Estimates, from a fitted model

Columns: ML-estimated mean atomic volume [Å³ per atom]; ML-estimated formation enthalpy [eV/atom]; ML-estimated melting point [K]; ML-estimated Debye characteristic temperature [K]
K3Mg2As5O16, 14.12, -1.96, 1200, 413
S2Au3 (Immm, No. 71), 21.5, -0.02, 840, 108
Rb3CoNi3C12N12, 16.99, -0.03, 820, 294
NaLiZn2F6, 11.08, -2.83, 1000, 428
K1.75S0.25Te2As, 35.7, -0.71, 730, 148
NaB(CO)4, 12.81, -1.11, 800, 355
Br2Ce2O17Ru7, 12.88, -1.66, 1500, 388
Sr2H2N2O9, 12.09, -1.37, 840, 329